Estimates from a network trained on simulations (not calculations):

We ran ML-r2SCAN on CaY3 (P-6m2) and found that its phonon-limited resistivity at 300 K is 97 μΩ cm.
We ran ML-r2SCAN on trigonal Ti$_{2}$CdN$_{3}$ (P$\bar{3}$m1) and found that its phonon-limited resistivity at 300 K is 80 μΩ cm.
When monoclinic ZrHfCa$_{2}$As$_{4}$ (P2/m) is calculated with ML-PBEsol, the phonon-limited resistivity at 300 K is 36.6 μΩ cm.
When tetragonal Al$_{3}$CuSr (I4mm) is calculated with ML-PBEsol, the phonon-limited resistivity at 300 K is 10.2 μΩ cm.
We ran ML-PBEsol on rhombohedral Zr$_{4}$InSe$_{8}$ (R$\bar{3}$m) and found that its phonon-limited resistivity at 300 K is 104 μΩ cm.
When rhombohedral W$_{2}$TaScC$_{4}$ (R$\bar{3}$m) is calculated with ML-r2SCAN, the phonon-limited resistivity at 300 K is 58 μΩ cm.
We ran ML-r2SCAN on cubic WNb$_{3}$Ti$_{28}$C$_{32}$ (Fm$\bar{3}$m) and found that its phonon-limited resistivity at 300 K is 22.5 μΩ cm.
We ran ML-r2SCAN on WGe (Cmcm) and found that its phonon-limited resistivity at 300 K is 46.4 μΩ cm.
When Mg5Cd2In5 (C2/m) is calculated with ML-r2SCAN, the phonon-limited resistivity at 300 K is 11.7 μΩ cm.
When tetragonal Mg$_{2}$Li$_{4}$SSi (P$\bar{4}$m2) is calculated with ML-r2SCAN, the phonon-limited resistivity at 300 K is 24.1 μΩ cm.
We ran ML-r2SCAN on Nb5Ge4 (Cmce) and found that its phonon-limited resistivity at 300 K is 79 μΩ cm.
We ran ML-PBEsol + SOC on Re2B3 (P-6m2) and found that its phonon-limited resistivity at 300 K is 11.2 μΩ cm.